Surrogate-model predictions for known or invented materials (not calculations)

ML-r2SCAN run on melt-quenched amorphous SiScTiOxNy (Si:Sc:Ti = 83:13:4, O:N = 94:6) (remark: a learned potential made the glass) finished: predicted electronic band gap taking tail states into account = 3.26 eV
ML-r2SCAN+D3 run on melt-quenched amorphous Ge20S20Sb14Si46 (remark: a learned potential made the glass) finished: predicted electronic band gap ignoring tail states = 1.41 eV
ML-HSE06 run on melt-quenched amorphous Al7As20Se50Te23 (remark: a learned potential made the glass) finished: predicted electronic band gap ignoring tail states = 1.74 eV
ML-r2SCAN run on amorphous Si90Al10 oxynitride with 26% N (remark: a learned potential made the glass) finished: predicted electronic band gap taking tail states into account = 3.97 eV